ML estimates for materials that may not exist (not calculations)

[ML-HSE] Sr8BiTl7F40 (space group P-1): estimated band-gap energy = 4.1 eV